Neither calculated nor measured, every value below is a machine-learned model's estimate of what the named method would find. Some random noise has been added.

Estimated DFT (r2SCAN) | an overlayer of Mo(110) on Mo-ended SrMoO3(001) with 0.56 ML of sulfur at the buried interface (remark: not checked against measurements) | work of separation | about 0.9 J/m^2
Entry for one iron atom in an interstitial position located at the SiGe(110)/GdSi boundary (remark: an idealized interface): estimated DFT (r2SCAN) segregation energy (dopant energy at the best interface site minus that inside the semiconductor) = -2.82 eV.
The entry for Cr(110) deposited over fluorine at an areal density of 12.8 nm^-2 on YAlO3(001) (remark: this method failed a lab check: a work of adhesion's change between two substrates) records the estimated r2SCAN+rVV10 relaxed separation work (lower of the values for leaving the impurity on the film or on the substrate) as 0.9 J/m^2.
For reference, the estimated hybrid DFT (HSE06) neutral-pair binding energy for the nearest-neighbour configuration of an adsorbed boron atom and the carbon adatom in MoSe2 monolayer is 0.1 eV.
Modelling molybdenum at an interstitial site added to a single PV defect in diamond cubic Si (Fd-3m) (remark: all defects neutral) with estimated hybrid DFT (HSE06), one finds that the interstitial trapping energy is about 3.2 eV.
Density functional theory with estimated r2SCAN+rVV10 puts the relaxed work of adhesion for Ag(111) bonded to C-ended WC(0001) with boron at 5.9 atoms per nm² in between (remark: this method has passed no lab check, and failed one on pairs that react) at 1.4 J/m^2.
With exchange and correlation described by estimated DFT (r2SCAN), the dopant segregation energy (positive if the dopant prefers the semiconductor interior to every interface site) for the N_i defect at the boundary between Si(110) and a film of IrGa (remark: an idealized interface) is about -2.07 eV.
According to estimated DFT (r2SCAN), the segregation energy (energy change on moving the dopant from inside the semiconductor to its most stable interface site) for tin occupying one Si site at the Si(111) face beneath a layer of PdCu3 (relaxed from COD 5910109) (remark: an idealized interface) equals -0.6 eV.
In the case of the Na(110)-on-N-ended tungsten carbide-type TaN(0001) interface carrying 10.1 fluorine atoms per square nanometre (remark: this method has passed no lab check, and failed one on pairs that react), the work of separation (relaxed, with the impurity staying on whichever surface gives the lower energy) from estimated r2SCAN+rVV10 is 2.49 J/m^2.
Based on estimated DFT (r2SCAN), the segregation energy (minimum dopant energy over interface sites minus its energy within the semiconductor) for interstitial cobalt at the plane of contact between Fe3Si and Si(111) (remark: an idealized interface) is estimated at -3.6 eV.
Applied to Os(0001) on β-gallia-type Ga2O3(100) with chlorine at an areal density of 5.7 nm^-2 between them (remark: this method failed a lab check: a work of adhesion's change between two substrates), estimated r2SCAN+rVV10 gives the film-substrate work of separation (including relaxation, with the impurity remaining on the surface where it is more stable) as 0.40 J/m^2.
For a system consisting of a substitutional Sn dopant adjacent to Cu at an interstitial site in diamond cubic Si (Fd-3m), the estimated hybrid DFT (HSE06) complex binding energy (neutral defects, positive if bound) is 0.2 eV.
Entry for boron at a site normally held by Si placed at the ZrNi2Si2 (relaxed from COD 1530965)-on-Si(001) interface (remark: an idealized interface): estimated DFT (r2SCAN) solute segregation energy (energy with the dopant at its preferred interface site less that with it in the semiconductor) = -0.34 eV.
Estimated interfacial work of separation for Al-ended Ti2AlC(0001) covered first with 4.1e14 aluminum atoms per square centimetre and then with Co(0001) (remark: this method has passed no lab check, and failed one on pairs that react) (estimated r2SCAN+rVV10): 2.93 J/m^2.
